Properties predicted by machine learning (not calculations)

We ran ML-HSE on Mg2AlO2(BO3) (Pbam) and found that its ε_inf is 2.81.
We ran ML-r²SCAN with HSE06 band edges on a zirconium monohydride contact to aluminum nitride (0001) (remark: this method failed a lab check) and found that its barrier height Φ_Bn is 1.87 eV.
We ran ML-r²SCAN+rVV10 on amorphous Si80Ni20 oxide (remark: a learned potential made the glass) and found that its Young's modulus is 66 GPa.
We ran an ML model of the study of adsorption in HSE06 (starting from r²SCAN+rVV10's structures) on Ag2MgSnTe4(001) (I-42m) and found that its DFT-HSE06 adsorption energy of atomic sulfur is 1.00 eV.
We ran ML-r²SCAN on α-CrO(OH) (R3m) and found that its static k value is 8.7.
We ran ML-HSE on Ti3Sn7O20 (Cmmm) and found that its ε_inf is 4.42.
We ran ML-r²SCAN+rVV10 on rhombohedral Ga7Te10 (01-12) on top of tetragonal Ba2ZnN2 (110) (remark: this method failed a lab check) and found that its work of separation is 0.93 J/m2.
We ran ML-r²SCAN+U+rVV10 on a pair of Mn_Si and Si_Mn antisite defects in Mn4Si4O13 (P1) (charge: 0) and found that its site-exchange energy for two neighboring atoms is 1.72 eV.
We ran ML-r²SCAN+rVV10 on tetragonal hafnium dihydride (101) on top of monoclinic zirconium tritelluride (001) (remark: this method failed a lab check) and found that its work of separation is 1.13 J/m2.
We ran ML-RPBE on LiHoPd6O8(201) (Pm-3) and found that its RPBE ΔE_ads(*O) is 1.59 eV.
We ran ML-r²SCAN with HSE06's shift on amorphous B-Na-Ge-Si-O (cation ratio B:Na:Ge:Si = 50:19:19:12) (remark: a learned potential made the glass; this method failed a lab check) and found that its estimated E_g (Tauc) is 5.85 eV.
We ran ML-r²SCAN with HSE06 band edges on a substitutional Zr impurity at the Al site in Al2Se3 (Cc) (remark: further charges may be stable) and found that its trap level E_t − E_v (0/-1) is 2.45 eV.